{"formula": "titanium tin carbide Ti₅Sn₂C₃", "sg": "R3̄m, no. 166", "case": "(0001) face", "xc": "ML-RPBE", "E_ads of CH₃ (RPBE) [eV]": -0.42}
{"formula": "ordered Zr₀.₈Ti₀.₂N(011̄2) slab", "sg": "R3̄m, no. 166", "xc": "ML-RPBE", "E_ads of OH (RPBE) [eV]": -1.62}
{"formula": "LuV₃ intermetallic", "sg": "P4/nmm, no. 129", "case": "(001) face", "xc": "ML-RPBE", "E_ads(H) from RPBE [eV]": -0.57}
{"formula": "Pt", "sg": "P63/mmc", "case": "(10-10) surface", "xc": "ML-RPBE", "E_ads(H) from RPBE [eV]": -0.43}
{"formula": "TiTaSc intermetallic", "sg": "P4/nmm, no. 129", "case": "(001) face", "xc": "ML-RPBE", "E_ads of HCOO (RPBE) [eV]": -3.32}
{"formula": "Pt3In2", "sg": "P63/mmc", "case": "(0001) surface", "xc": "an ML model of the study of adsorption in HSE06+D4 (starting from r2SCAN's structures)", "energy change on fluorine adsorption using the HSE06 hybrid functional with Grimme's D4 dispersion [eV]": 0.24}
{"formula": "La₁₂AgIn₃ intermetallic", "sg": "P4/mmm, no. 123", "case": "(110) face", "xc": "ML-r2SCAN", "S adsorption energy (r2SCAN) [eV]": -3.85}
{"formula": "strontium cobalt gallium nitride Sr₂CoGaN", "sg": "P6₃/mmc, no. 194", "case": "(213̄0) face", "xc": "ML-RPBE", "E_ads of OH (RPBE) [eV]": -1.73}
{"formula": "Pm3Ir5", "sg": "Cmcm", "case": "(110) surface", "xc": "an ML model of the study of adsorption in HSE06 (starting from r2SCAN's structures)", "HSE06 adsorption energy of H [eV]": -0.96}
{"formula": "CuAg3Au2", "sg": "R32", "case": "(10-14) surface", "xc": "ML-RPBE", "E_ads of OOH (RPBE) [eV]": 4.03}
{"formula": "RhPdBi₄ intermetallic", "sg": "P4/mmm, no. 123", "case": "(116) face", "xc": "ML-r2SCAN", "O adsorption energy (r2SCAN) [eV]": 1.18}
{"formula": "YHg2", "sg": "P6/mmm", "case": "(30-31) surface", "xc": "ML-RPBE", "E_ads of CO (RPBE) [eV]": -0.87}